These calculated values have been blurred a little, so none is exact

m-HfO2, In_Hf-Li_i complex | approximate HSE06 (remark: some electrons of In_Hf–Li_i(-2) may be the host's own) | transition level for 0/-2 relative to the VBM: 6.24 eV
4H-SiC, nearest-neighbor pair of interstitial oxygen and substitutional gallium on the silicon sublattice | approximate HSE06 | location of ε(-1/-3) above the valence band edge: 2.58 eV